Surrogate-model predictions for possibly hypothetical materials (not first-principles results)

[ML-RPBE] Mg5Rh4Ga2 (I4/mmm), (001) surface: adsorption energy of N by RPBE = 0.30 eV
[ML-r²SCAN] rhombohedral HgTl3Rb3Cl8 (R-3m): formation energy = -1.53 eV per atom
[ML-r²SCAN] SbBO4 (I41/amd), at 300 K: isotopically pure lattice thermal conductivity = 24.8 W/(m K)
[ML-r²SCAN] orthorhombic AlMnB (Cmcm), Al_Mn–Mn_Al double antisite, charge: 0: energy to exchange two nearby atoms = 1.64 eV